Estimated by a model fitted to DFT

Task: estimate the ML-predicted hybrid DFT (HSE06) result for a B(C)-Be(i) pair in 4H-silicon carbide (P6_3mc) (remark: shallow levels aren't counted).
Answer: transition level above valence band (+1/-1) 2.81 eV

Q: What does ML-hybrid DFT (HSE06) give for a C(O)-Cd(Al) pair in alpha-aluminum oxide?
A: The binding energy (positive if they attract) (C_O(+4) + Cd_Al(-1) → C_O–Cd_Al(+3)) is 3.19 eV.

Task: estimate the ML-estimated hybrid DFT (HSE06) result for interstitial chromium (Cr(i)) diffusion in polar orthorhombic hafnia (doubly positive).
Answer: migration barrier 2.82 eV

Q: What does ML-hybrid DFT (HSE06) give for a C(i)-Na(i) pair in diamond cubic silicon (Fd-3m)?
A: The binding energy (positive if they attract) (between neutral defects) is 1.2 eV.

Q: What does estimated hybrid DFT (HSE06) give for a Re(Zr)-Fe(i) pair in monoclinic zirconium dioxide (P2_1/c)?
A: The binding energy (positive if they attract) (Re_Zr(+3) + Fe_i(+3) → Re_Zr–Fe_i(+6)) is -1.46 eV.